Machine-learning estimates for known or invented materials:

CrFeGe (space group P-3m1) was studied in ML-r²SCAN, where its plasma frequency equals 2.64 eV. Within an ML model of a dielectric-dependent hybrid + spin-orbit coupling, PbHf0.25Ti0.75O3/K0.5Ag0.5TaO3 on CaSnO3(001) (remark: this method failed a lab check) is found to have a hole barrier from the first layer into the second of 0.84 eV. Rb5AgO2(CO3) (space group Pmm2, no. 25) was studied in ML-r2SCAN+rVV10, where its mean electron mass equals 0.86 electron masses. the ZrGa/AlGaN2(10-10) interface was studied in ML-r²SCAN, where its interface energy equals 0.98 J/m². Within ML-RPBE, a Nb3C2P(10-11) slab (space group P63/mmc, no. 194) is found to have an adsorption energy of H by RPBE of -0.56 eV. Mg5Pt6Al (space group Cmmm, no. 65) was studied in ML-r²SCAN, where its plasma frequency equals 6.61 eV. amorphous Si12S88 was studied in ML-r2SCAN+D3 (remark: a learned potential made the glass), where its predicted gap without tail states equals 2.63 eV. the In0.75Ga0.25As0.4375P0.5625/GaAs1−xPx (x = 0.4375) heterojunction on a (001) GaSb substrate was studied in ML-HSE06 + spin-orbit coupling (remark: this method failed a lab check), where its hole barrier from the first layer into the second equals -0.28 eV. Si replacing Al (Si_Al) in La3Al5O12 garnet was studied in ML-HSE (remark: further charges may be stable), where its transition level above valence band (+1/0) equals 5.32 eV. Within ML-r2SCAN with HSE06 band edges, Mg on the Ti site (Mg_Ti) in Mg6TiO8 (space group Fm-3m, no. 225) (optimal growth conditions for forming the defect) (remark: further charges may be stable) is found to have a formation energy with Fermi level in mid gap of 1.34 eV. Within ML-r2SCAN+D3, amorphous Si15As5Te80 (remark: a learned potential made the glass) is found to have a formation energy of 0.08 eV/atom. a-Sc0.7Zn0.3O1.35/4H-SiC was studied in ML-r2SCAN with hybrid band edges (remark: a learned potential made the glass; this method failed a lab check), where its electron barrier equals 0.08 eV. K2LiGdH6 (space group Fm-3m, no. 225) was studied in ML-r2SCAN+rVV10, where its hole mass equals 0.92 m_e. Within ML-GGA-PBEsol, HfPd2Zn (space group Fm-3m, no. 225) is found to have a bulk modulus of 173 GPa. amorphous Co-Fe-B (30 at.% Fe and 13 at.% B, balance Co) was studied in ML-r²SCAN (remark: a learned potential made the glass), where its density equals 8.16 g/cm³. the Cu(111)–bixbyite-type In2O3(110) interface was studied in ML-r2SCAN+rVV10 (remark: this method failed a lab check), where its work of separation equals 1.58 J/m². a GdAsSe3(011) slab (space group P21/c, no. 14) was studied in ML-r2SCAN+rVV10, where its ionization potential equals 5.54 eV. Within ML-r²SCAN, a Mn4Co4Ni(10-12) slab (space group P-3m1, no. 164) is found to have a surface energy of 2.08 J/m². amorphous Hf18.7La15.1Ba8.4Al2.2O23.3N32.2 was studied in ML-r²SCAN (remark: a learned potential made the glass), where its static dielectric constant equals 21.5. a SbSi gate on a-HfO2 was studied in ML-r²SCAN (remark: a learned potential made the glass; this method failed a lab check), where its effective work function equals 4.07 eV. amorphous Zr-Ba-W-P (36 at.% Ba, 8 at.% W and 4 at.% P, balance Zr) was studied in ML-r²SCAN (remark: a learned potential made the glass; the modulus is about 15% above a fully relaxed glass's), where its Young's modulus equals 27.6 GPa. Within ML-G0W0 with spin-orbit coupling, In2SnO4 (space group P21/c) is found to have a predicted band gap of 2.32 eV. Within an ML model of a dielectric-dependent hybrid + spin-orbit coupling, SrZr0.25Hf0.75O3/BaTi0.25Ge0.75O3 on PbHf0.25Sn0.75O3(001) (remark: this method failed a lab check) is found to have an electron barrier from the first layer into the second of -2.79 eV. Within ML-r²SCAN, the Ca2In/CdSe(0001) interface is found to have an interface energy of -2.46 J/m². an Y2Mg17(11-20) slab (space group R-3m, no. 166) was studied in ML-RPBE, where its adsorption energy of C by RPBE equals 2.16 eV. MgSc2MoO7 (space group Amm2, no. 38) was studied in ML-r²SCAN, where its static permittivity equals 28.5. amorphous (Ta0.61P0.39)2O5 was studied in ML-r2SCAN+rVV10 (remark: a learned potential made the glass), where its formation energy equals -2.76 eV/atom. the GaAs/Hg0.1875Zn0.1875Mg0.625S heterojunction on a (001) GaAs substrate was studied in ML-HSE06 + spin-orbit coupling (remark: this method failed a lab check), where its hole barrier from the first layer into the second equals 1.80 eV. Within ML-r²SCAN, HfV3Ga2C2 (space group P3m1, no. 156) is found to have a resistivity at 300 K of 36.0 μΩ cm. Within ML-r2SCAN with HSE06 band edges, the NbN/SiGe(110) interface (remark: this method failed a lab check) is found to have an electron barrier of 0.77 eV. Within ML-r²SCAN, Ca/Mg site exchange in Ca5MgSe6 (space group C2/m, no. 12) (charge: 0) is found to have an energy to exchange two nearby atoms of -0.05 eV. Within an ML model of a dielectric-dependent hybrid + spin-orbit coupling, the PbSnxTi1−xO3 (x = 0.75)/CaHfO3 heterojunction on a (001) GdScO3 substrate (remark: this method failed a lab check) is found to have an electron barrier from the first layer into the second of 2.50 eV.